Estimates, from a fitted model

Columns: ML-estimated compression modulus [gigapascals]; ML-estimated characteristic Debye temperature [K]
MnCsTe3N3: 19.5 150
SmP3O6: 46.8 340
Hf-Fe-Pt compound HfFePt: 193 270
hafnium silicide (Hf5Si3): 146 350
GeF: 18.2 210
sodium palladium bromide (Na2PdBr6): 16.3 140
barium magnesium cadmium telluride (BaMg6Cd3Te10): 36.2 170
rubidium cesium gadolinium selenide (Rb0.2075Cs0.6225Gd1.72Se2) (I4/mmm): 41.3 180
Cr0.25Rh0.75OCl: 48.9 290
CaSb: 42.0 250
Mn-W-Pt-Ni compound MnWPtNi: 230 350
yttrium silicide (YSi6): 93 500
barium gadolinium germanide (Ba2Gd3Ge7): 55 240
hafnium tin fluoride (HfSnF6): 48.8 260
Li3PCl6: 15.2 220
CaFe2As1.98Sb0.02: 63 250